Machine-learning estimates, not calculations

* Al2O3 in R-3c, migration of interstitial Mn, corundum, charge +2: surrogate r2SCAN hopping barrier for long-range diffusion 3.55 eV